Surrogate-model predictions

We ran ML-r2SCAN meta-GGA on vacancy-assisted diffusion of substitutional As on O sites in wurtzite ZnO (space group P6₃mc) (q=+1) and found that its migration barrier is 2.18 eV. We ran ML-HSE06 hybrid DFT on vacancy-assisted diffusion of substitutional Cl on O sites in zircon-type ZrSiO₄ (space group I4₁/amd) (q=+1) and found that its migration barrier is 4.35 eV. When P migration by the vacancy mechanism in NiSi2 (space group Fm-3m) (fluorite-type, on Ni's site, paired with a vacancy of Ni) is calculated with surrogate r2SCAN meta-GGA, the migration barrier is 2.7 eV. When interstitial Al (Alᵢ) diffusion in zincblende ZnTe (space group F4̄3m) (q=-1) is calculated with ML-r2SCAN meta-GGA, the migration barrier is 0.99 eV. We ran estimated r2SCAN meta-GGA on interstitial Cr (Crᵢ) diffusion in monoclinic ZrO₂ (space group P2₁/c) (q=+6) and found that its migration barrier is 2.15 eV. When interstitial Sr (Srᵢ) diffusion in wurtzite GaN (space group P6₃mc) (q=+2) is calculated with surrogate r2SCAN meta-GGA, the migration barrier is 1.08 eV. When interstitial B (Bᵢ) diffusion in wurtzite BeO (space group P6₃mc) (q=+1) is calculated with ML-r2SCAN meta-GGA, the migration barrier is 1.23 eV. When interstitial N (Nᵢ) diffusion in rutile SnO₂ (space group P4₂/mnm) (q=+2) is calculated with surrogate HSE06 hybrid DFT, the migration barrier is 1.27 eV. We ran ML-r2SCAN meta-GGA on I migration by the interstitial mechanism in AlAs (space group F-43m) (zinc-blende, charge +1) and found that its migration barrier is 1.31 eV. We ran ML-predicted r2SCAN meta-GGA on interstitial Re (Reᵢ) diffusion in zincblende BAs (space group F4̄3m) (q=+1) and found that its migration barrier is 2.22 eV. When Lu migration by the interstitial mechanism in Si3N4 (space group P63/m) (β-phase, charge +1) is calculated with ML-predicted r2SCAN meta-GGA, the migration barrier is 0.4 eV. We ran ML-estimated r2SCAN meta-GGA on interstitial F (Fᵢ) diffusion in zincblende GaP (space group F4̄3m) (q=+1) and found that its migration barrier is 1.52 eV. When interstitial W (Wᵢ) diffusion in bixbyite Sc₂O₃ (space group Ia3̄) (q=+6) is calculated with estimated r2SCAN meta-GGA, the migration barrier is 2.82 eV. We ran surrogate HSE06 hybrid DFT on vacancy-assisted diffusion of substitutional I on C sites in 3C-SiC (space group F4̄3m) (q=-1) and found that its migration barrier is 5.16 eV. When interstitial Sb (Sbᵢ) diffusion in diamond-cubic Ge (space group Fd3̄m) (q=+2) is calculated with ML-predicted HSE06 hybrid DFT, the migration barrier is 1.2 eV. We ran ML-estimated r2SCAN meta-GGA on interstitial H (Hᵢ) diffusion in tetragonal SrTiO₃ (space group I4/mcm) (q=-1) and found that its migration barrier is 0.79 eV. We ran surrogate HSE06 hybrid DFT on interstitial Cr (Crᵢ) diffusion in bixbyite In₂O₃ (space group Ia3̄) (q=+2) and found that its migration barrier is 1.06 eV. We ran surrogate r2SCAN meta-GGA on vacancy-assisted diffusion of substitutional Na on Si sites in orthorhombic NiSi (space group Pnma) and found that its migration barrier is 2.16 eV. When B migration by the interstitial mechanism in Cu2O (space group Pn-3m) (cuprite, charge +3) is calculated with surrogate r2SCAN meta-GGA, the migration barrier is 0.89 eV. When interstitial vanadium diffusion in bulk 2H-WS₂ (space group P6₃/mmc) (q=+2) is calculated with ML-estimated HSE06 hybrid DFT, the migration barrier is 1.44 eV. We ran surrogate HSE06 hybrid DFT on S migration by the interstitial mechanism in SnO (space group P4/nmm) (tetragonal, charge -2) and found that its migration barrier is 0.44 eV. We ran surrogate r2SCAN meta-GGA on Co migration by the interstitial mechanism in ZnS (space group F-43m) (zinc-blende, charge +1) and found that its migration barrier is 0.53 eV. We ran ML-predicted r2SCAN meta-GGA on interstitial Mn (Mnᵢ) diffusion in rutile GeO₂ (space group P4₂/mnm) (q=0) and found that its migration barrier is 0.42 eV. We ran estimated HSE06 hybrid DFT on interstitial Ge (Geᵢ) diffusion in diamond-cubic Si (space group Fd3̄m) (q=+1) and found that its migration barrier is 0.82 eV.